Estimated by a model fitted to DFT

monoclinic HfO2 (space group P21/c), In on Hf's site next to Li on Hf's site | ML-HSE06 (remark: shallow levels aren't counted) | (0/+) donor level above the valence band: 0.52 eV
low quartz (silica), Fe_i-Ca_Si | ML-predicted HSE06 (remark: shallow levels aren't counted) | (2-/-) double acceptor level above the valence band: 6.77 eV